Calculated results with some random noise added

formula & case & theory & remark & result \\
\hline
α-quartz SiO2 & substitutional C on the Si sublattice paired with an O atom at an interstitial site & approximate HSE06 & the host may rearrange around C_Si–O_i(+2) & +2/+1 level, VBM-referenced 0.6 eV \\
bixbyite Y2O3 & Ge on the Y sublattice next to one Ca atom in place of a host Y atom & approximate HSE06 & some electrons of Ca_Y–Ge_Y(-3) may be the host's own & position of the -2/-3 level above the VBM 5.42 eV \\